Surrogate-model predictions

Q: What does ML-estimated r2SCAN+rVV10 give for an orthorhombic HfSi(210)/413 MAX phase AlTi4N3(0001) stack?
A: The work of interfacial separation is 3.9 J/m2.

Q: What does ML-estimated r2SCAN+rVV10 give for a cubic Fe(110)/hexagonal Be(0001) stack?
A: The work of interfacial separation is 4.8 J/m2.

Q: What does ML-estimated r2SCAN+rVV10 give for a cubic MgAg(100)/hexagonal LaZn5(10-10) stack?
A: The work of interfacial separation is 2.3 J/m2.

Task: estimate the ML-estimated r2SCAN+rVV10 result for P4/nmm AgLaOS(001) on P4/nmm Bi2OS2(001).
Answer: work of interfacial separation 1.1 J/m2